Approximate values from a learned model for materials that may not exist.

crystal  symmetry  functional  static k value
Na6MgMnCr4O12  C2/m  ML-r2SCAN+U and PBEsol+U  10.2